Approximate values: calculated results with some random noise added.

Question: For the junction between Ge₀.₆₅₆₂₅Si₀.₃₄₃₇₅ and Ge₀.₅Si₀.₅, (110) orientation, at the in-plane lattice constant of Si₀.₅Ge₀.₅, what is the valence band discontinuity ΔE_v (positive if higher in Si₀.₃₄₃₇₅Ge₀.₆₅₆₂₅) in approximate HSE06 with spin–orbit coupling? Answer: 0.15 eV.
When the As-on-N substitutional defect at the interface of AlN on (0001)-oriented GaN (impurity sheet density 2.85×10¹⁴ cm⁻²) is treated with approximate DFT-HSE06, the bulk-to-interface segregation energy ΔE_seg (GaN bulk reference) is 0.1 eV.
For reference, the approximate r²SCAN+rVV10 with HSE06 band edges valence band discontinuity ΔE_v (positive if higher in MgAl₂Se₄) for BiOBr on MgAl2Se4 (remark: this method failed a lab check: barrier for holes) is 2.8 eV.
We consider a missing boron atom paired with a carbon substitutional on nitrogen in h-boron nitride (remark: C_N–v_B(+1) can rearrange into a lower defect; C_N–v_B can rearrange into a lower defect), for which the approximate PBE0 (+1/-1) level relative to the valence band maximum is 3.3 eV.
Property: E_b (neutral pair from neutral constituents, positive means attraction); system: Be on In's site next to a vacancy of In in zinc-blende InP (F-43m) (remark: Be_In–v_In(0) can rearrange into a lower defect; the host may rearrange around Be_In–v_In(0); Be_In–v_In can rearrange into a lower defect; v_In(0) can rearrange into a lower defect; the host may rearrange around v_In(0); v_In can rearrange into a lower defect); approximate DFT-HSE06 value: 1.87 eV.
Note that the approximate PBE0 E_b ((Sn_Hf–Fᵢ)• from Sn_Hf× + Fᵢ•, positive means attraction) for a fluorine interstitial paired with a tin substitutional on hafnium in m-hafnium oxide (remark: Sn_Hf–F_i(+1) can rearrange into a lower defect; Sn_Hf–F_i(+1) is lower with its parts further apart; Sn_Hf–F_i can rearrange into a lower defect; F_i(+1) can rearrange into a lower defect; F_i can rearrange into a lower defect) is about 0.3 eV.
In the approximate HSE06 with spin–orbit coupling description of the junction between Ge₀.₉₆₈₇₅Si₀.₀₃₁₂₅ and Si, (001) orientation, at the in-plane lattice constant of Ge, the conduction band discontinuity ΔE_c (positive if higher in Si) is -0.7 eV.
Turning to interstitial H next to interstitial O in diamond-cubic Ge (Fd-3m), the approximate DFT-HSE06 E_b (Fermi level at the conduction band minimum, positive means attraction) amounts to about 0.53 eV.
Approximate DFT-r2SCAN predicts the two-dimensional migration barrier ΔE_m in the (2 0 -1) plane (upper limit) for diffusion of interstitial nickel in β-gallium oxide (C2/m, singly positive, unpaired electrons: 1) to be 1.48 eV.
